Rough figures, taken from calculations and perturbed at random.

The approximate HSE06 value of the migration barrier for 3D percolation for the Sn–vacancy pair moving on the C sublattice in diamond-cubic C (Fd-3m, 2- charge state) (remark: r2SCAN's barrier changed by -0.90 eV from the smaller supercell to the larger, so it may not be converged in the cell's size) is about 10.53 eV.
The mean segregation energy ΔE_seg per point defect obtained with approximate r2SCAN for Mo Σ5(310) GB + 2 C_i (sites 1, 2) + O_Mo (tight site) is about -1.61 eV.
The Eb (neutral pair from neutral constituents, positive if bound) that approximate HSE06 assigns to C on As's site next to Si on Al's site in zinc-blende AlAs (F-43m) is about 2.41 eV.
Density functional theory with approximate r²SCAN+rVV10 with HSE06 band edges puts the valence band step from BaZrO3 to Ga2O3 for C2/m Ga2O3(100) on Pm-3m BaZrO3(100) at -0.50 eV.
Property: (0/2-) level's depth below the conduction band minimum; system: Lu replacing Hf paired with Y replacing Hf in baddeleyite-type HfO2; approximate HSE06 value: about 4.75 eV.
If approximate HSE06 is used for the Ge/Si(110) heterojunction with F incorporated interstitially at the interface (1.59×10¹⁴ per cm²), the resulting solute segregation energy ΔE_seg referenced to a bulk-like site in Si is about 0.16 eV.
If approximate HSE06 is used for Te replacing P paired with Te replacing P in 3C-GaP, the resulting Eb (Te_P[1+] + Te_P[1+] ⇌ (Te_P-Te_P)[2+], positive if bound) is about -0.6 eV.
Approximate r2SCAN metastable (4-/5-) level relative to the valence band maximum for Sn replacing Hf paired with a Hf-site vacancy in m-HfO2 (remark: Sn_Hf–v_Hf(-4) may not be converged; Sn_Hf–v_Hf can rearrange into a lower defect): about 4.10 eV.
For the W_sep of ZrS2 (0001) on tetragonal GeO2 (110), approximate r²SCAN+rVV10 yields 0.25 J/m2.
The approximate r²SCAN+rVV10 data give the W_sep for Ti5Si4 (001) on ZnSiAs2 (110) (remark: this method failed a lab check: work of separation) as about 1.59 J/m2.
Estimated migration barrier for 3D percolation for migration of the Sn interstitial in rhombohedral LaAlO3 (R-3c, 4+ charge state) (remark: In r2SCAN a form with the displaced host atom further from the guest, or the host further rearranged, lies up to 0.5 eV below the lowest compact form) (approximate HSE06): about 3.34 eV.
Evaluating the energy to transfer the dopant from the Si0.5Ge0.5 interior to the interface for S replacing Ge or Si at the interface between Si0.5Ge0.5 and the Si(001) substrate (0.84×10¹⁴ per cm²) (remark: the alloy is an ordered stand-in) with approximate r2SCAN gives 0.02 eV.
The entry for Mn substituting for Al or Ga at the AlN/GaN(0001) interface (2.85×10¹⁴ per cm²) (remark: a nearly equal site gives another shift) records the approximate r2SCAN change in the band discontinuities ΔEv and ΔEc (AlN minus GaN) as about -0.16 eV.
Going by approximate PBE0, the Eb (Al_Zr[1-] + H_i[1-] ⇌ (Al_Zr-H_i)[2-], positive if bound) for Al replacing Zr paired with an interstitial H atom in HfZrO4 (Pc, an ordered alloy) should be about 0.0 eV.
[approximate r²SCAN+rVV10 with HSE06 band edges] The valence band step from ZrO2 to RuAl2 for tetragonal ZrO2 (001) with a RuAl2 (101) overlayer is 4.90 eV.
